Surrogate-model predictions

- orthorhombic hafnium dioxide (HfO2) [Pca2_1, no. 29], silver–fluorine defect pair (Ag_Hf–F_O): surrogate HSE06 hybrid DFT (remark: shallow levels aren't counted) transition level above valence band (+2/+1) 0.34 eV
- wurtzite GaN [P63mc], S on N's site next to Ta on Ga's site: surrogate HSE06 hybrid DFT binding energy (positive if they attract) (Fermi level at the conduction band's bottom) 0.35 eV
- α-Al2O3 [R-3c], Sc on Al's site next to interstitial O: ML-HSE06 hybrid DFT (remark: shallow levels aren't counted) transition level above valence band (0/-2) 4.1 eV
- α-stannous oxide, arsenic–lithium defect pair (As_O–Li_Sn): surrogate HSE06 hybrid DFT (remark: shallow levels aren't counted) transition level above valence band (0/-1) 0.38 eV
- MgO [Fm-3m], Nb on Mg's site next to interstitial H: surrogate HSE06 hybrid DFT binding energy (positive if they attract) (between neutral defects) 2.62 eV
- zinc-blende Si0.5Ge0.5, complex formed by a missing germanium atom and vanadium at an interstitial site, alloy with ordered site occupancy: estimated HSE06 hybrid DFT (remark: shallow levels aren't counted) transition level above valence band (0/-1) 0.35 eV
- 2H-aluminium nitride, zirconium–carbon defect pair (Zr_Al–C_i): ML-predicted HSE06 hybrid DFT (remark: shallow levels aren't counted) transition level above valence band (+2/+1) 1.53 eV
- hcp ruthenium metal [P6_3/mmc, no. 194], vacancy-mediated aluminum diffusion on the ruthenium sublattice: ML-r2SCAN meta-GGA migration barrier 2.12 eV